Machine-learning estimates, not calculations

TaMoN(001)/HfN(100) stack | ML-estimated r2SCAN+rVV10 | work of separation W_sep 4.02 J m-2
Au(110)/NbIr3(110) stack | ML-estimated r2SCAN+rVV10 | work of separation W_sep 3.42 J m-2
W5Si3(101)/Zr(0001) stack | ML-estimated r2SCAN+rVV10 | work of separation W_sep 4.35 J m-2
Cd(0001)/Al-terminated 211 MAX-structured Ti2AlC(0001) stack | ML-estimated r2SCAN+rVV10 (remark: this method has passed no lab check, and failed one on pairs that react) | work of separation W_sep 1.39 J m-2
Fm-3m Co2FeAl(110) on Fm-3m SrS(100) | ML-estimated r2SCAN+rVV10 (remark: this method failed a lab check: work of separation) | work of separation W_sep 0.77 J m-2
Pd(100)/monoclinic MoO2(010) stack | ML-estimated r2SCAN+rVV10 | work of separation W_sep 1.64 J m-2
Sc3InN(111)/TiSe2(0001) stack | ML-estimated r2SCAN+rVV10 | work of separation W_sep 2.02 J m-2
Pt3Te4(0001)/Na2PtO2(011) stack | ML-estimated r2SCAN+rVV10 (remark: this method failed a lab check: work of separation) | work of separation W_sep 0.52 J m-2